# Approximate values from a learned model (not first-principles results)

Q: What does ML-r2SCAN give for K3B6O10Br in R3m, no. 160?
A: The effective mass of holes is 12 m0.

Task: estimate the ML-r2SCAN result for LiGe2(SbO4)3 in R-3c, no. 167.
Answer: effective mass of holes 2.6 m0

Q: What does ML-r²SCAN+rVV10, averaged at 300 K give for Dy3BeO2(BH4)2Br3F2 in P3, no. 143?
A: The mean hole effective mass m_h* is 2.2 m0.

Task: estimate the ML-r2SCAN result for Rb6Bi4O9 in P-1, no. 2.
Answer: effective mass of holes 13 m0

Q: What does ML-r²SCAN+rVV10 give for Cs9Bi2SCl6F7 in P-3m1, no. 164?
A: The effective mass of holes is 13 m0.

Task: estimate the ML-r²SCAN+rVV10 result for C2H8ClN5O in P-1, no. 2.
Answer: effective mass of holes 7 m0

Task: estimate the ML-r²SCAN+rVV10 result for Ge8H18P2 in P2_1/c, no. 14.
Answer: effective mass of holes 1.9 m0

Q: What does ML-r2SCAN give for Rb2TiSn3GeO11 in Pc, no. 7?
A: The effective mass of holes is 6 m0.

Q: What does ML-r2SCAN give for CaAgScSe3 in Cmcm?
A: The effective mass of holes is 0.6 m0.

Task: estimate the ML-r²SCAN+rVV10 result for Ga4H10SrN8O6 in P-1.
Answer: effective mass of holes 10 m0

Q: What does ML-r2SCAN give for La3AgO5 in P2/m?
A: The effective mass of holes is 3.0 m0.

Task: estimate the ML-r²SCAN+rVV10 result for C13H16N2O3 in P-1, no. 2.
Answer: effective mass of holes 9 m0